ML estimates for possibly hypothetical materials (not simulated directly):

Crystal, Space group, System, Method, Remark, Result
Mn2Ti7N9, #225, -, ML-r²SCAN, -, Drude plasma energy ħΩ_p 4.2 eV
CuPd(110) on Hf-terminated strontium hafnate (010) (orthorhombic perovskite type), -, -, ML-r2SCAN+rVV10 with HSE06 band edges, -, ΦBn 2.9 eV
"alumina covered by Pt3Ni, with 2 interfacial O atoms per nm²", -, -, ML-r²SCAN, a learned potential made the glass, work of separation with slabs frozen at the interface geometry 1.6 J/m^2
two-layer HfTe3 slab, -, -, ML-r2SCAN+rVV10, this method failed a lab check, separation energy per unit area 0.38 J/m^2
Mn2HfS4, #62, -, ML-r²SCAN, -, bulk modulus B 72 GPa
In0.1875Al0.6875Ga0.125N/Ga0.8125In0.1875N heterojunction grown on Al0.1875Ga0.8125N(0001), -, -, ML-HSE06+SOC, this method failed a lab check, VBM of In0.1875Al0.6875Ga0.125N relative to In0.1875Ga0.8125N -0.5 eV
MgTiW(PO4)3, #9, -, ML-r2SCAN+U, -, effective mass of holes 17 mₑ
hafnium(0001) on titanium dioxide (101) (anatase structure), -, -, ML-r2SCAN+rVV10 with HSE06 band edges, -, ΦBn 0.0 eV
Rb2MnSnBr6, P-3c1, -, ML-r2SCAN+rVV10, -, effective mass of holes 1.0 mₑ
TiCu2Al on AlGaSb2(001), -, -, ML-r2SCAN with HSE06 band edges, this method failed a lab check, ΦBn 0.4 eV
trigonal calcium magnesium nitride (0001) covered by Fe2P-type palladium silicide (10-10), -, -, ML-r2SCAN+rVV10, this method failed a lab check, work of separation per unit area 1.7 J/m^2
Ba2AlUO6, #225, -, ML-r2SCAN+U, -, bulk modulus B 155 GPa
Bi(0001) on ZrO2(210) (polar orthorhombic hafnia structure), -, -, ML-r2SCAN+rVV10 with HSE06 band edges, -, ΦBn 2.2 eV
amorphous SiO2–HfO2 dielectric stack whose Rb–Mg–O interlayer contains 10.9×10¹⁴ cations per square centimetre (50% Rb and 50% Mg), -, -, ML-r²SCAN, a learned potential made the glass; this method failed a lab check; the HfO2 is largely crystalline, Vth shift -1.32 V
Ti18.1Si11.9Al8.5O38.7N22.7 glass, -, -, an ML model of a learned potential, -, density (d) 3.5 g/cm³
Y2PtSe4, #86, -, ML-r2SCAN+rVV10, -, bulk modulus B 76 GPa
PdZr15O32, #5, -, ML-r²SCAN, -, predicted band-gap energy 2.2 eV
(2 1 1) Zn2Ni surface, #140, -, an ML model of the study of adsorption in HSE06+D4 (starting from r2SCAN's structures), -, F adsorption energy (HSE06+D4) -0.9 eV
Mn4Sb2S7, P-1, (1-32) surface, ML-r2SCAN+rVV10, -, VBM depth below vacuum 5.1 eV
NaCa3Be3(BO3)3F4, #160, -, ML-r²SCAN, -, εs 7
Cu2CdGeS4, #31, Cr_Cu center, ML-HSE, further charges may be stable, E(1+/0) - E_VBM 0.9 eV
CoSnO3, #4, -, ML-r2SCAN+U+rVV10, -, bulk modulus B 181 GPa
AgIrF6, #148, -, ML-r²SCAN, -, enthalpy of formation -1.6 eV atom⁻¹
V3Cr3C, #227, -, ML-GGA-PBEsol, -, ρ(300 K) 72 μΩ cm